At the ML-r2SCAN meta-GGA level, tetragonal SrLaIn₆ in No. 129 shows an atomization energy per atom of 2.99 eV per atom.